Calculated results with some random noise added

## polar orthorhombic HfO2, Hf vacancy
approximate HSE06 results
remark: the host may rearrange around v_Hf(-1); v_Hf can rearrange into a lower defect
-1/-2 level, VBM-referenced: 1.6 eV